Estimates for ideal, clean interfaces

With ML-estimated r2SCAN+rVV10, we obtain for YSb(100) on MoC(10-10) a W_sep of 1.68 J m-2.

Calculations on BiGaO3(001) on orthorhombic BiVO4(010) with ML-estimated r2SCAN+rVV10 yield a W_sep of 1.06 J m-2.